Estimated by a model fitted to DFT

Within ML-estimated r²SCAN+rVV10, I41md NbP(101) on Cmcm CaTi2O4(001) is found to have a work of interfacial separation of 2.12 J/m^2.

Within ML-estimated r²SCAN+rVV10, P6₃/mmc Ru(10-10) on R-3m Ca₂PI(0001) (remark: this method failed a lab check: work of separation) is found to have a work of interfacial separation of 0.84 J/m^2.

C2/c ZrMo₂O₈(001) on P3₁21 Se(10-10) was studied in ML-estimated r²SCAN+rVV10, where its work of interfacial separation equals 0.24 J/m^2.

Within ML-estimated r²SCAN+rVV10, Fd-3m TiW(100) [bcc (100)] on Fm-3m CaTe(100) (remark: this method failed a lab check: work of separation) is found to have a work of interfacial separation of 1.36 J/m^2.

Within ML-estimated r²SCAN+rVV10, Cmcm SrSn(001) on P6₃/mmc NiSb(10-10) is found to have a work of interfacial separation of 1.34 J/m^2.

Within ML-estimated r²SCAN+rVV10, P2₁/c Ca₃WO₆(10-1) on Pm-3m Mg₃NF₃(100) is found to have a work of interfacial separation of 1.04 J/m^2.

C2/c ZrMo₂O₈(20-1) on R-3 YI₃(0001) was studied in ML-estimated r²SCAN+rVV10, where its work of interfacial separation equals 0.26 J/m^2.

P-3m1 Ni₂In₃(0001) on P-3m1 MgCl₂(0001) was studied in ML-estimated r²SCAN+rVV10 (remark: this method failed a lab check: work of separation), where its work of interfacial separation equals 0.22 J/m^2.